All values below are estimates from a machine-learned model of what the named method would give, not calculations or measurements. Some random noise has been added.

ML-r2SCAN+rVV10 | the tungsten (110)/zirconium nitride (001) interface after the addition of 4.8e14 atoms/cm² of F (remark: this method has passed no lab check, and failed one on pairs that react) | work of separation (relaxed separated slabs minus the joined interface, per unit area, with the impurity on its preferred side) | about 1.1 J/m2
This section concerns a substitutional S impurity at the Se site adjacent to a substitutional Ba impurity at the W site in 2H-tungsten diselenide, whose binding energy (positive if they attract) (between neutral defects) in ML-DFT-HSE06 is 0.54 eV.
For the Na_{i}-P_{O} complex in indium gallium zinc oxide (P2/m, No. 10, an ordered alloy), we find the ML-DFT-HSE06 binding energy (positive if they attract) (between neutral defects) to be about 1.9 eV.
For Pd at an interstitial site located at the silicon (111)/Ag3Sb (relaxed from COD 1510041) boundary (remark: an idealized interface), the segregation energy per atom (most stable interface position minus a position inside the semiconductor) expected from ML-DFT-r2SCAN is -2.1 eV.
The predicted interfacial segregation energy (energy at the preferred interface site, taking the semiconductor interior as zero) for N on the Si sublattice at the buried interface of calcium digermanide-covered silicon (111) (remark: an idealized interface), using ML-DFT-r2SCAN, is -1.0 eV.
Entry for Si on Se's site next to interstitial Na in 2H-WSe2 (P63/mmc): ML-DFT-HSE06 pair binding energy (positive = bound) for neutral pair from neutral constituents = 0.93 eV.
The short answer is that the ML-DFT-HSE06 defect-pair binding energy (all species neutral, positive for attraction) for substitutional F on the S site in the first coordination shell of a single Te atom replacing S in single-layer molybdenum disulfide is about 0.33 eV.
ML-r2SCAN+rVV10 predicts the relaxed film-substrate work of separation for the interface between titanium nitride (001) and rock salt-type tantalum nitride (001) containing Si at an areal density of 7.8 nm^-2 (remark: this method has passed no lab check, and failed one on pairs that react) to be 2.3 J/m2.
ML-DFT-r2SCAN | the Zr interstitial at the boundary between SiGe (001) and a film of Y2Au (relaxed from COD 2018284) (remark: an idealized interface) | segregation energy (dopant energy at the best interface site minus that inside the semiconductor) | -1.8 eV
According to ML-DFT-HSE06, the association energy (energy released on pairing) for neutral pair from neutral constituents for the complex formed by strontium at the hafnium position and vanadium in an interstitial position in hafnium(IV) silicate (HfSiO4) (I4_1/amd) equals about 7.1 eV.
Q: What is the ML-DFT-HSE06 pairing energy for neutral pair from neutral constituents (> 0 is attractive) for interstitial Cl next to interstitial F in diamond cubic Si (Fd-3m)? A: 0.7 eV.
In ML-r2SCAN+rVV10, the interfacial work of separation (both surfaces relaxed, impurity retained by the one that binds it more strongly) associated with lead (111) on Al-terminated Ti2AlC (0001) with 8.3 N atoms per square nanometre trapped beneath the film (remark: this method has passed no lab check, and failed one on pairs that react) is 0.7 J/m2.
Applied to the F–Li complex (F_Si–Li_Ge) in zinc-blende Si0.5Ge0.5 (ordered arrangement of the alloy atoms), ML-DFT-HSE06 gives the binding energy (positive if they attract) (between neutral defects) as about 3.3 eV.
[ML-DFT-r2SCAN] The energy of segregation (dopant at the optimal interface site minus dopant in the semiconductor) for Te at a site normally held by Ge at an interface site in the a-PrYO3/germanium (001) stack (remark: an idealized interface; a learned potential made the glass) is -3.8 eV.
For a vacancy–Cl defect pair (V(Zn)–Cl(S)) in zincblende zinc monosulfide (F-43m, No. 216), the ML-DFT-HSE06 pair binding energy (neutral defects, isolated defects minus complex) is 4.51 eV.
